{"formula": "a-SiO2/a-HfO2 interface with Ba–La oxide interlayer (cation ratio 50:50)", "xc": "ML-r2SCAN meta-GGA", "remark": "a learned potential made the glass; this method failed a lab check; the HfO2 is largely crystalline", "threshold shift [V]": -1.063}
{"formula": "SrTiO3/K0.5Na0.5TaO3 heterojunction, (001) orientation, at the in-plane lattice constant of SrTiO3", "xc": "an ML model of a dielectric-dependent hybrid + spin-orbit coupling", "remark": "this method failed a lab check", "hole barrier from the first layer into the second [eV]": 0.50}
{"formula": "Au (111)/monolayer Bi2Te3 junction", "xc": "ML-r2SCAN+rVV10", "unrelaxed work of separation [J/m²]": 0.75}
{"formula": "LaOCl (001) (matlockite structure) with a Cu (001) overlayer", "xc": "ML-r2SCAN+rVV10 with HSE06 band edges", "electron barrier [eV]": 1.57}
{"formula": "Mo8P5/H-terminated diamond (001) interface", "xc": "ML-r2SCAN with HSE06 band edges", "remark": "this method failed a lab check", "electron barrier [eV]": 4.91}
{"formula": "Zn2CaO3", "sg": "#155", "xc": "ML-r2SCAN meta-GGA", "mean lattice thermal conductivity with one isotope of each element at 300 K by the Boltzmann equation in r2SCAN [W/(m K)]": 5.6}
{"formula": "Mg4Al6In7Ag3", "sg": "P-3m1", "xc": "ML-r2SCAN meta-GGA", "formation energy [eV per atom]": -0.01}
{"formula": "Cu15Cd6P4O31", "sg": "#65", "case": "oxygen vacancy migration, ion charge: -2, path: the easiest", "xc": "ML-HSE06 on a learned potential's paths", "migration barrier [eV]": 0.75}
{"formula": "ZrIr3 (110) (Pm-3m)/BAs (100) (F-43m)", "xc": "ML-r2SCAN+rVV10", "remark": "this method failed a lab check", "work of separation [J/m²]": 3.81}
{"formula": "FeCoPt4", "sg": "P4/mmm", "xc": "ML-r2SCAN meta-GGA", "shear modulus [GPa]": 92}
{"formula": "ZrMgAs2S8 (010) surface", "sg": "#65", "xc": "ML-r2SCAN meta-GGA", "ionization potential [eV]": 6.36}
{"formula": "ThSrSb2", "sg": "#166", "xc": "ML-r2SCAN+rVV10", "hole mass [m_e]": 0.46}